Estimates from a network trained on simulations for possibly hypothetical materials:

According to ML-r2SCAN meta-GGA, TiNb3C3 (Cm) has an E_coh per atom of 7.44 eV atom⁻¹.